Machine-learning estimates, not calculations

wurtzite ZnO, nearest-neighbor pair of a Fe interstitial and substitutional Mo on the Zn sublattice | estimated HSE06 | neutral-state association energy 0.42 eV
zircon-type ZrSiO4, complex of a germanium atom occupying a silicon site and a Cr_i interstitial | estimated HSE06 | binding energy (positive if they attract) (between neutral defects) 0.51 eV